{"compound": "Eu3 F12 Mg1 Ta1", "space_group": "P1", "method": "ML-r²SCAN", "electron effective mass [electron masses]": 8.2}
{"compound": "ErMg (110)/BiOF (001)", "method": "ML-r2SCAN+rVV10", "remark": "this method failed a lab check", "work of separation [J/m²]": 2.56}
{"compound": "NiPd4Cu", "space_group": "P4/mmm", "method": "ML-r²SCAN", "formation energy [eV per atom]": -0.05}
{"compound": "bct indium", "system": "dilute Rh impurity", "method": "ML-r²SCAN", "heat of solution from its element [eV]": -0.12}
{"compound": "Fe6Ge2C", "space_group": "P4/mmm", "method": "ML-r²SCAN", "mean linear thermal expansion at 300 K [ppm/K]": 12.3}
{"compound": "Pd1 S2 Se1 Si1", "space_group": "C2/m", "method": "ML-r2SCAN and r2SCAN+rVV10", "static dielectric constant": 7.9}
{"compound": "Cd1 S6 Sr2 U1", "space_group": "C2/m", "method": "ML-r2SCAN+rVV10", "estimated band gap [eV]": 1.03}
{"compound": "Mg3 O8 Ta2", "space_group": "C2/c", "method": "ML-r²SCAN", "electronic permittivity": 3.43}